Surrogate-model predictions

tetragonal NbP(101) on a cubic Tl2PtCl6(111) substrate
functional: ML-r2SCAN+rVV10
remark: this method failed a lab check: work of separation
interfacial work of separation: 1.5 J m-2

cubic LaZn(110) on an orthorhombic CaSc2O4(100) substrate
functional: ML-r2SCAN+rVV10
remark: this method failed a lab check: work of separation
interfacial work of separation: 1.3 J m-2

trigonal PtSe2(0001) on a hexagonal Tm(0001) substrate
functional: ML-r2SCAN+rVV10
interfacial work of separation: 2.9 J m-2

MAX-phase Zr2InN(0001) on a hexagonal Pd2Ge(10-10) substrate
functional: ML-r2SCAN+rVV10
interfacial work of separation: 4.2 J m-2

hexagonal Ti3Se4(10-10) on a c-BN(110) substrate
functional: ML-r2SCAN+rVV10
remark: this method failed a lab check: work of separation
interfacial work of separation: 1.3 J m-2

fcc Ag(100) on a D03 Fe3Al(110) substrate
functional: ML-r2SCAN+rVV10
interfacial work of separation: 2.8 J m-2

antiperovskite Na3OCl(110) on a tetragonal HgCdTe2(001) [zincblende (100)] substrate
functional: ML-r2SCAN+rVV10
interfacial work of separation: 0.6 J m-2

Fd-3m HfMo2(110) on P-6m2 TaN(10-10)
functional: ML-r2SCAN+rVV10
interfacial work of separation: 3.8 J m-2

hexagonal Be(0001) on a hexagonal Pd2Ge(10-10) substrate
functional: ML-r2SCAN+rVV10
interfacial work of separation: 3 J m-2

orthorhombic Cu3Sn(001) on a tetragonal Ti2N(111) substrate
functional: ML-r2SCAN+rVV10
interfacial work of separation: 3 J m-2

rhombohedral Bi2Se3(0001) on an orthorhombic InOF(101) substrate
functional: ML-r2SCAN+rVV10
interfacial work of separation: 0.3 J m-2

fcc Pt(110) on a cubic VN(100) substrate
functional: ML-r2SCAN+rVV10
interfacial work of separation: 2.7 J m-2

Pm-3m SrMg(111) on R-3m B13C2(0001)
functional: ML-r2SCAN+rVV10
interfacial work of separation: 3.7 J m-2

tetragonal SrGa4(101) on a hexagonal Nb2AlC(0001) substrate
functional: ML-r2SCAN+rVV10
interfacial work of separation: 3.5 J m-2

cubic FeNi3(100) on a rhombohedral BaTiF6(10-10) substrate
functional: ML-r2SCAN+rVV10
remark: this method failed a lab check: work of separation
interfacial work of separation: 0.7 J m-2

P63/mmc Nb2AlC(0001) on P-3m1 Sc2C(01-11)
functional: ML-r2SCAN+rVV10
interfacial work of separation: 3.5 J m-2

cubic TiC(100) on a tetragonal Ba2CaWO6(001) substrate
functional: ML-r2SCAN+rVV10
remark: this method failed a lab check: work of separation
interfacial work of separation: 2 J m-2

tetragonal V5Si3(100) on a rock-salt NdSb(100) substrate
functional: ML-r2SCAN+rVV10
interfacial work of separation: 2.4 J m-2

orthorhombic Zr2Se(100) on a fcc Rh(110) substrate
functional: ML-r2SCAN+rVV10
interfacial work of separation: 3.7 J m-2

P21/m Ir4Si5(100) on P6/mmm LaZn5(10-10)
functional: ML-r2SCAN+rVV10
interfacial work of separation: 2.5 J m-2

Fm-3m ThN(100) on P42/m PdS(110)
functional: ML-r2SCAN+rVV10
remark: this method failed a lab check: work of separation
interfacial work of separation: 2.4 J m-2

WC-type ZrTe(10-11) on an orthorhombic NiGe(101) substrate
functional: ML-r2SCAN+rVV10
interfacial work of separation: 2.6 J m-2

bcc Mo(111) on a SiC(110) (F-43m) substrate
functional: ML-r2SCAN+rVV10
remark: this method failed a lab check: work of separation
interfacial work of separation: 3.5 J m-2

α-GaGeTe(0001) on a rhombohedral Sb2TeSe2(0001) substrate
functional: ML-r2SCAN+rVV10
interfacial work of separation: 0.3 J m-2

Fm-3m Li2Te(110) on Fm-3m SrO(100)
functional: ML-r2SCAN+rVV10
interfacial work of separation: 0.5 J m-2

antifluorite Ir2P(100) on a hexagonal Ho(10-10) substrate
functional: ML-r2SCAN+rVV10
interfacial work of separation: 5.1 J m-2

rhombohedral NiS(11-20) on an α-BiNbO4(010) substrate
functional: ML-r2SCAN+rVV10
remark: this method failed a lab check: work of separation
interfacial work of separation: 0.4 J m-2

cubic TmAu(100) on an orthorhombic Ca2Si(001) substrate
functional: ML-r2SCAN+rVV10
remark: this method failed a lab check: work of separation
interfacial work of separation: 1.9 J m-2

cubic CdS(110) on a kesterite Cu2ZnGeTe4(100) substrate
functional: ML-r2SCAN+rVV10
interfacial work of separation: 0.5 J m-2

hexagonal Ta5N6(0001) on a rhombohedral NdAlO3(0001) substrate
functional: ML-r2SCAN+rVV10
remark: this method failed a lab check: work of separation
interfacial work of separation: 2.5 J m-2

body-centered tetragonal In(001) on a tetragonal AuI(001) substrate
functional: ML-r2SCAN+rVV10
remark: this method failed a lab check: work of separation
interfacial work of separation: 0.3 J m-2

hexagonal Hf2S(10-12) on a monoclinic Ag2SiS3(001) substrate
functional: ML-r2SCAN+rVV10
remark: this method failed a lab check: work of separation
interfacial work of separation: 2.1 J m-2